Machine-learning estimates, not calculations

formula	functional	remark	separation work [J m⁻²]
Pm-3m VIr3(100) on Cmc21 Bi2GeO5(100)	estimated r²SCAN+rVV10	this method failed a lab check: work of separation	3.6